AgAl3Sb2Te2 (P-4m2), silver diffusion via vacancies, ion charge: 1, path: the easiest by ML-r2SCAN+rVV10 on a learned potential's paths → migration barrier 0.59 eV
YTa2Ni9 (P21/m) by ML-r²SCAN → energy of formation -0.30 eV/atom
amorphous La79B21 oxynitride with 51% N by ML-r2SCAN with HSE06's shift (remark: a learned potential made the glass; this method failed a lab check) → estimated Tauc gap 2.92 eV
Sr2PtZnN (P21/m), neutral missing zinc atom, Zn-rich conditions by ML-r²SCAN → defect formation energy 1.53 eV
MgCu2Ge (Cmcm) by ML-PBEsol → phonon-limited resistivity at 300 K 10.9 μΩ cm
HgP2 (Pna21), tellurium on the phosphorus site, defect formation energy minimized over growth conditions by ML-r2SCAN with HSE06 band edges (remark: further charges may be stable) → formation energy with Fermi level in mid gap 1.09 eV
CdAl2SnAs4 (I-42m) by ML-HSEsol → estimated band gap 1.47 eV
tetragonal BaTiO3(100)/trigonal SiO2(10-10) interface by ML-r2SCAN+rVV10 with HSE06 band edges → valence offset (film less substrate) 1.55 eV
Sr3Ca9Se8S4 (P-421m), at 300 K by ML-r2SCAN+rVV10 → isotopically pure lattice thermal conductivity 6.1 W/(m K)
Ca(111)/Si2N2O(110) by ML-r2SCAN+rVV10 with HSE06 band edges → electron barrier 3.05 eV
Ti3V(110) (I-4) by ML-r²SCAN → surface energy 1.95 J/m2
ML PtTe2/Hf(0001) by ML-r2SCAN+rVV10 with HSE06 band edges (remark: this method failed a lab check) → electron barrier 1.01 eV